{"compound": "Y6Hf2Mn4Rh", "space_group": "No. 123", "method": "ML-r²SCAN", "rms Fermi velocity [×10⁵ m/s]": 2.4}
{"compound": "SrInGe", "space_group": "P63/mmc", "method": "ML-r²SCAN", "rms Fermi velocity [×10⁵ m/s]": 4.8}
{"compound": "Pd(001) on C(110) (diamond structure)", "method": "ML-r²SCAN+rVV10", "spacing [Å]": 1.8}
{"compound": "CsCuS3", "space_group": "No. 15", "method": "ML-r²SCAN+rVV10", "predicted least direct gap with spin-orbit coupling [eV]": 1.6}
{"compound": "Na2YScTe4", "space_group": "P-3m1", "method": "ML-r²SCAN+SOC", "r2SCAN gap with the coupling [eV]": 1.0}
{"compound": "La8Mg3In12Ge12Ir8Rh9", "space_group": "No. 115", "method": "ML-r²SCAN", "hydrostatic bulk modulus [GPa]": 116}
{"compound": "CaAsCl", "space_group": "No. 6", "method": "ML-r²SCAN", "isochoric specific heat at 298 K [J/(g K)]": 0.48}
{"compound": "CsTe2F11", "space_group": "No. 46", "method": "ML-r²SCAN", "density [g/cm³]": 3.8}
{"compound": "Tl2As2O5", "space_group": "No. 1", "method": "ML-r²SCAN", "electron density of states mass [m_e]": 1.6}
{"compound": "BaAu2GeS4", "space_group": "No. 20", "method": "ML-r²SCAN", "largest longitudinal d [pC/N]": 2}
{"compound": "Cu2ZnSnS4 (100) (I-4) on KCl (100) (Fm-3m)", "method": "ML-r²SCAN+rVV10", "interface dipole [eV]": 0.1}
{"compound": "Pt5VGe", "space_group": "P4/mmm", "method": "ML-r²SCAN", "mean interband ε2 from 800 to 2500 nm": 33}
{"compound": "Nb9In4Ga3N4", "space_group": "No. 63", "method": "ML-r²SCAN", "volume [Å³ per atom]": 16}
{"compound": "PrCrGe", "space_group": "Pnma", "method": "ML-r²SCAN", "remark": "4f moments left out", "net moment [μB per atom]": 0.00}
{"compound": "HfMg32Pd3Au32", "space_group": "No. 25", "method": "ML-r²SCAN", "cohesive energy [eV/atom]": 3.3}
{"compound": "As3O7F", "space_group": "Cm", "method": "ML-r²SCAN", "electron polaron binding [meV]": 130}
{"compound": "Cd2AsMoO6", "space_group": "No. 2", "method": "ML-HSE06", "electronic polarisability [Å³ per formula unit]": 17}
{"compound": "AgAl3P2Te2", "space_group": "No. 115", "method": "ML-r²SCAN+rVV10 and r²SCAN", "hole polaron mass [m_e]": 0.8}
{"compound": "C22H24N4O4Ca", "space_group": "No. 2", "method": "ML-r²SCAN+rVV10", "predicted gap slope with log volume [eV]": 1.1}
{"compound": "Zn2Co3IrAl2", "space_group": "No. 115", "method": "ML-r²SCAN", "transverse sound speed [km/s]": 3.2}
{"compound": "La2Ir4InSb3", "space_group": "No. 115", "method": "ML-r²SCAN", "sunlight absorbed by an opaque piece [%]": 50}
{"compound": "Ag2BeGeO4", "space_group": "Pca21", "method": "ML-r²SCAN shifted to the HSE06 gap", "refractive index at long wavelengths": 2.0}
{"compound": "Y4IrGa12", "space_group": "No. 229", "method": "ML-r²SCAN", "interband ε2 (5 eV)": 9}
{"compound": "BaCa2As2", "space_group": "P-3m1", "system": "at 300 K", "method": "ML-r²SCAN+rVV10", "tunnelling percent of conductivity": 2}